Machine-learning estimates for real and hypothetical materials

When a-Pr0.8Sr0.2O0.85N0.37 deposited on gallium arsenide is calculated with ML-r2SCAN with hybrid band edges (remark: a learned potential made the glass; this method failed a lab check; 4f levels left out), the electron tunneling barrier is 0.7 eV.
We ran ML-r2SCAN meta-GGA on Sr4Fe6WO16 (I-4) and found that its estimated band-gap energy is 1.9 eV.